Estimated by a model fitted to DFT

Q: What does ML-predicted r2SCAN+rVV10 give for the ThN(100) [Fm-3m]/PbTi₃O₇(001) [P2₁/m] interface (remark: this method failed a lab check: work of separation)?
A: The interfacial work of separation is 2.5 J/m2.

Q: What does ML-predicted r2SCAN+rVV10 give for the MgSc₂S₄(110) [Fd-3m]/Mg₂Si(110) [Fm-3m] interface?
A: The interfacial work of separation is 0.8 J/m2.

Q: What does ML-predicted r2SCAN+rVV10 give for the PrPt₂(100) [Fd-3m]/La₄Ti₃O₁₂(10-14) [R-3] interface (remark: this method failed a lab check: work of separation)?
A: The interfacial work of separation is 2.3 J/m2.

Task: estimate the ML-predicted r2SCAN+rVV10 result for Rh(001) in contact with InTaO₄(−111) (wolframite type) (remark: this method failed a lab check: a work of adhesion's change between two substrates).
Answer: interfacial work of separation 1.6 J/m2

Q: What does ML-predicted r2SCAN+rVV10 give for Y(0001) in contact with Mo₂N(101) (anti-anatase type) (remark: this method has passed no lab check, and failed one on pairs that react)?
A: The interfacial work of separation is 4 J/m2.

Q: What does ML-predicted r2SCAN+rVV10 give for the NiSb₂(110) [Pnnm]/PtGe(001) [Pnma] interface?
A: The interfacial work of separation is 1.9 J/m2.

Task: estimate the ML-predicted r2SCAN+rVV10 result for the YGe(010) [Cmcm]/CoGa₃(111) [P4₂/mnm] interface.
Answer: interfacial work of separation 2 J/m2

Task: estimate the ML-predicted r2SCAN+rVV10 result for Na(110) in contact with TiSi₂(010) (C54 structure) (remark: this method has passed no lab check, and failed one on pairs that react).
Answer: interfacial work of separation 1.2 J/m2

Task: estimate the ML-predicted r2SCAN+rVV10 result for the PdCoO₂(01-12) [R-3m]/Ag₃PO₄(110) [P-43n] interface (remark: this method failed a lab check: work of separation).
Answer: interfacial work of separation 1.1 J/m2

Task: estimate the ML-predicted r2SCAN+rVV10 result for I-42m Cu2CdSnS4(001) on F-43m GaAs(100).
Answer: interfacial work of separation 0.9 J/m2

Q: What does ML-predicted r2SCAN+rVV10 give for the Ni₃P(100) [I-4]/ZnTe(110) [F-43m] interface (remark: this method failed a lab check: work of separation)?
A: The interfacial work of separation is 1.3 J/m2.

Q: What does ML-predicted r2SCAN+rVV10 give for the Cs₂P₃(111) [Fmmm]/SrMg₂As₂(10-11) [P-3m1] interface?
A: The interfacial work of separation is 0.4 J/m2.

Q: What does ML-predicted r2SCAN+rVV10 give for the HfRu(100) [Pm-3m]/HfSiO₄(110) [I4₁/amd] interface (remark: this method failed a lab check: work of separation)?
A: The interfacial work of separation is 2.1 J/m2.

Task: estimate the ML-predicted r2SCAN+rVV10 result for the RhTe(10-10) [P6₃/mmc]/Mo₂N(001) [I4₁/amd] interface.
Answer: interfacial work of separation 1.8 J/m2

Task: estimate the ML-predicted r2SCAN+rVV10 result for P21/c Pd7Se2(100) on Pm-3m LaZn(111).
Answer: interfacial work of separation 3.8 J/m2

Task: estimate the ML-predicted r2SCAN+rVV10 result for the Ag(100) [Fm-3m]/Nb₅B₆(010) [Cmmm] interface.
Answer: interfacial work of separation 2.8 J/m2

Task: estimate the ML-predicted r2SCAN+rVV10 result for I41/amd Sn(110) on I4/mmm Tb2O2Te(101) (remark: this method failed a lab check: work of separation).
Answer: interfacial work of separation 0.8 J/m2

Q: What does ML-predicted r2SCAN+rVV10 give for Ce(111) in contact with Si₂N₂O(010) (sinoite type) (remark: this method failed its lab check)?
A: The interfacial work of separation is 2.7 J/m2.

Task: estimate the ML-predicted r2SCAN+rVV10 result for P213 PtAl(111) on R-3m Sr2NBr(0001) (remark: this method failed a lab check: work of separation).
Answer: interfacial work of separation 0.4 J/m2

Task: estimate the ML-predicted r2SCAN+rVV10 result for Sr(111) in contact with SrVO₃(110) (cubic perovskite type) (remark: this method has passed no lab check, and failed one on pairs that react).
Answer: interfacial work of separation 1.5 J/m2

Task: estimate the ML-predicted r2SCAN+rVV10 result for the CdS(0001)A [P6₃mc]/LaOF(101) [P4/nmm] interface.
Answer: interfacial work of separation 0.8 J/m2

Q: What does ML-predicted r2SCAN+rVV10 give for the LaAlO₃(0001) [R-3c]/MgF₂(101) [P4₂/mnm] interface?
A: The interfacial work of separation is 1.3 J/m2.

Task: estimate the ML-predicted r2SCAN+rVV10 result for the K₂SnCl₆(111) [Fm-3m]/BaZnO₂(10-10) [P3₁21] interface.
Answer: interfacial work of separation 0.6 J/m2

Task: estimate the ML-predicted r2SCAN+rVV10 result for the BaNbO₃(111) [Pm-3m]/Ni₃Se₂(10-11) [R32] interface.
Answer: interfacial work of separation 2.3 J/m2